Surrogate-model predictions

crystal & symmetry & case & method & remark & result \\
\hline
CoSi2 & Fm-3m & Te migration by the vacancy mechanism, fluorite-type, on Si's site, paired with a vacancy of Si & ML-r2SCAN & - & energy barrier for diffusion (excluding formation) 2.14 eV \\
4H-SiC & - & P_Si substitution beside a bismuth atom occupying a carbon site & ML-estimated HSE06 & - & binding energy when E_F lies at the valence band's top -0.37 eV \\
cubic BAs & F-43m & K on B's site next to La on B's site & estimated HSE06 & - & pair binding energy for a Fermi level at the valence band's top 0.59 eV \\
cubic BN & - & single Nb atom replacing B and one Fe atom in place of a host B atom on neighbouring sites & ML-HSE06 & shallow levels aren't counted & position of the -1/-2 level above the VBM 5.66 eV \\